Neural-network predictions for known or invented materials (not first-principles results)

Within ML-r²SCAN, amorphous Co56Nb44 oxynitride with 50% N (remark: a learned potential made the glass) is found to have a DC dielectric constant of 24.4. the interface of GaAs$_{0.9375}$P$_{0.0625}$ with Al$_{0.0625}$Ga$_{0.9375}$As$_{0.9375}$P$_{0.0625}$ (substrate: AlAs$_{0.1875}$P$_{0.8125}$(001)) was studied in ML-HSE06+SOC (remark: this method failed a lab check), where its barrier height for holes going from GaAs$_{0.9375}$P$_{0.0625}$ to Al$_{0.0625}$Ga$_{0.9375}$As$_{0.9375}$P$_{0.0625}$ equals 0.04 eV. Within ML-HSE, the O$_{i}$ defect in SrMg$_{2}$Sn$_{2}$O$_{7}$ (P2/c) (remark: further charges may be stable) is found to have a donor level (1+/0) above E$_{v}$ of 0.93 eV. Within ML-r2SCAN+rVV10, TlScGeI$_{6}$ (P312) is found to have a hole effective mass of 1.12 mₑ. Within ML-r2SCAN with HSE06 band edges, the Zn$_{Sb}$ defect in ZnSb$_{2}$O$_{3}$Cl$_{2}$ (Pnma) (remark: further charges may be stable) is found to have a donor level (1+/0) above E$_{v}$ of 0.72 eV. Cu$_{2}$GeO$_{4}$ (Pnma) was studied in ML-r2SCAN+rVV10, where its electron effective mass equals 6.7 mₑ. A (110) slab of Mg$_{9}$B$_{14}$GeS$_{32}$ (Cmm2) was studied in ML-r²SCAN, where its ionisation energy equals 5.85 eV. A (101) slab of Er$_{6}$C$_{3}$Te$_{2}$ (C2/m) was studied in ML-r²SCAN, where its work function equals 3.04 eV. Y4ScGaAl2O12 (R-3) was studied in ML-HSE, where its predicted bandgap energy equals 6.56 eV. Within ML-r²SCAN, Ca$_{13}$GePd$_{4}$ (P4/mmm) is found to have an elastic shear modulus of 15.5 GPa. Ca$_{2}$ZnPN (P2$_{1}$/m) was studied in ML-r²SCAN, where its predicted bandgap energy equals 1.22 eV. Within ML-r²SCAN, a neutral As vacancy in InSi54As18 (P-3m1) (As-rich) is found to have a defect formation energy of 2.41 eV. C$_{13}$H$_{12}$N$_{2}$O$_{4}$ (P2$_{1}$) was studied in ML-r²SCAN, where its predicted bandgap energy equals 2.64 eV. Within ML-r²SCAN, Ta2CrB6 (F-43m) is found to have a bulk modulus of 281 GPa. Cs2Ga2Te3S (Cmmm) (at 300 K) was studied in ML-r2SCAN+rVV10, where its isotopically pure κ$_{ph}$ equals 0.70 W/(m K). Within ML-RPBE, a (10-10) slab of Mg$_{2}$Ni$_{3}$Ge (P6$_{3}$/mmc) is found to have an adsorption energy of OH calculated with the RPBE functional of -1.03 eV.